Neural-network predictions.

Task: estimate the ML-r2SCAN and r2SCAN+rVV10 result for lithium lutetium selenide (LiLuSe2) in R-3m.
Answer: refractive index n 2.46

Task: estimate the ML-r2SCAN+U result for manganese vanadium iron oxide (MnV2Fe4O10) in Pnma.
Answer: E(next same-spin CB) − E(lowest CB) 0.00 eV

Q: What does ML-r2SCAN+rVV10 give for Ag2Au2SiSe4 in C2?
A: The mass density is 7.55 g cm⁻³.

Task: estimate the ML-r2SCAN result for intermetallic Sc4AlV2Ir in P4/mmm.
Answer: Im ε_inter at ħω = 5 eV 8.5

Q: What does ML-r2SCAN give for Na14P2O3N6 in P-3?
A: The highest lattice vibrational frequency is 1009 cm-1.

Q: What does ML-r2SCAN give for intermetallic HfRuPtGa in I-4m2?
A: The T_CW is 129 K.

Task: estimate the ML-r2SCAN+U shifted to the HSE06 gap result for elpasolite Cs2LiCeBr6.
Answer: RI (long-wavelength limit) 1.68

Task: estimate the ML-r2SCAN result for lanthanum yttrium tantalum oxide (La2YTaO7) in Cmcm.
Answer: formation energy E_f calculated with spin–orbit coupling (SOC) -3.68 eV per atom